# Approximate values from a learned model for materials that may not exist (not simulated directly)

1. intermetallic Y7Ga3Cu2Ag5 (space group #160): ML-r²SCAN sunlight absorbed by an opaque piece 41.8 %
2. Ti3GaIr2InAl2 (space group #38): ML-r²SCAN sunlight absorbed by an opaque piece 43.2 %